Estimates, from a fitted model

For each compound: ML-estimated Poisson coefficient; ML-estimated heat of formation [eV/atom]; ML-estimated bulk modulus [GPa]; ML-estimated melting point [K]
PC2N10H3: 0.30, 0.24, 12.7, 397
Ni3.04Al0.88Ta0.0776Nb0.0024: 0.30, -0.40, 182, 1552
V3Hf2C4N: 0.22, -0.89, 249, 2830
SiC4O4H10: 0.28, -0.71, 9.9, 293
NGe: 0.22, -0.18, 84, 1425
SnZr5B2: 0.25, -0.68, 127, 2119
Mn3O [P6322]: 0.26, -0.82, 119, 1642
IrFe3: 0.30, -0.07, 176, 1775
Ir2NbZnSb2: 0.33, -0.44, 142, 1519
GaSeO3: 0.27, -1.50, 59, 1007
Y0.95Ho0.05 [P63/mmc]: 0.25, -0.09, 41.1, 1657
CoGa5B2 [I4/mcm]: 0.26, -0.17, 119, 975
La0.3Ho2.7NbO7: 0.27, -3.65, 138, 2322
Fe0.85Cr0.15Rh: 0.31, -0.16, 199, 1684
InCdAgSe3 [F-43m]: 0.38, -0.54, 48.0, 1176
V3KH2O9: 0.28, -2.12, 32.6, 700
B2Pt: 0.33, -0.08, 274, 1660
Co0.75Cu0.25: 0.31, 0.01, 169, 1456
HfTiSN: 0.23, -1.79, 194, 2577
C4Li5Ta2S: 0.22, -0.59, 108, 1669
Ca0.11Na0.89Os2As2: 0.30, -0.22, 92, 1551
Ti3Zr2Hf3N2: 0.27, -0.89, 140, 2073
GaH2HgN5: 0.31, 0.20, 27.0, 567
HfCa2SiH2O7: 0.27, -2.98, 95, 1570